Surrogate-model predictions

orthorhombic HfSi2(010)/cubic NbO(100) stack by estimated r²SCAN+rVV10 -> work of separation 3.9 J/m²
I4/mcm CoSn2(101) on P-3m1 CaZn2As2(10-11) by estimated r²SCAN+rVV10 (remark: this method failed a lab check: work of separation) -> work of separation 0.6 J/m²
cubic Fe(111)/rhombohedral RbLuSe2(0001) stack by estimated r²SCAN+rVV10 (remark: this method failed a lab check: work of separation) -> work of separation 0.1 J/m²
P6/mmm NdGa2(10-12) on Pnma PtSi(100) by estimated r²SCAN+rVV10 -> work of separation 2.7 J/m²
cubic Au(100)/orthorhombic Y3Ge4(001) stack by estimated r²SCAN+rVV10 -> work of separation 2.4 J/m²
I4/mcm V5Si3(100) on Im-3m Mo(110) by estimated r²SCAN+rVV10 -> work of separation 4.8 J/m²
P-4m2 AlInP2(112) [zincblende (110)] on F-43m GaP(110) by estimated r²SCAN+rVV10 -> work of separation 2.1 J/m²
hexagonal LaGa2(10-11)/rhombohedral Bi2Te2Se(0001) stack by estimated r²SCAN+rVV10 (remark: this method failed a lab check: work of separation) -> work of separation 0.7 J/m²
Pnma Ru4Si3(001) on I-42d ZnGeP2(110) by estimated r²SCAN+rVV10 (remark: this method failed a lab check: work of separation) -> work of separation 2.6 J/m²
monoclinic Sr2Ru3O10(10-1)/cubic ZrIr3(110) stack by estimated r²SCAN+rVV10 -> work of separation 4 J/m²
rhombohedral KHoS2(0001)/cubic Cs2TeBr6(111) stack by estimated r²SCAN+rVV10 -> work of separation 0.4 J/m²
Pm-3n V3Ge(111) on Pm-3n V3Sb(111) by estimated r²SCAN+rVV10 -> work of separation 5.1 J/m²
cubic NiAl(110)/orthorhombic Sr2In2O5(100) stack by estimated r²SCAN+rVV10 (remark: this method failed a lab check: work of separation) -> work of separation 2.4 J/m²
Fm-3m Pd(111) on P63/mmc Zn(10-10) by estimated r²SCAN+rVV10 -> work of separation 3.8 J/m²
R-3c LaCuO3(01-12) on Pnnm CrB4(101) by estimated r²SCAN+rVV10 -> work of separation 5 J/m²
hexagonal NbAu2(10-11)/orthorhombic Si2N2O(010) stack by estimated r²SCAN+rVV10 (remark: this method failed a lab check: work of separation) -> work of separation 2.2 J/m²
Pm-3m TiRu(100) on Pbcn FeAl3Si2(100) by estimated r²SCAN+rVV10 -> work of separation 4.9 J/m²
cubic HoRh(100)/cubic Li(100) stack by estimated r²SCAN+rVV10 -> work of separation 2.4 J/m²
orthorhombic AgCuS(110)/tetragonal BaTiO3(100) stack by estimated r²SCAN+rVV10 -> work of separation 0.9 J/m²
rhombohedral Ti8C5(01-12)/tetragonal Mo3B2(100) stack by estimated r²SCAN+rVV10 -> work of separation 5 J/m²
F-43m ErAuSn(110) on Fm-3m CeO2(110) by estimated r²SCAN+rVV10 -> work of separation 2 J/m²
tetragonal W5Si3(110)/hexagonal MgB2(10-10) stack by estimated r²SCAN+rVV10 -> work of separation 5.2 J/m²
orthorhombic Y3Ge5(011)/orthorhombic Nb2C(011) stack by estimated r²SCAN+rVV10 -> work of separation 2.9 J/m²
Cmcm Ta3N5(110) on I-4 Cu2ZnSnS4(100) by estimated r²SCAN+rVV10 -> work of separation 0.9 J/m²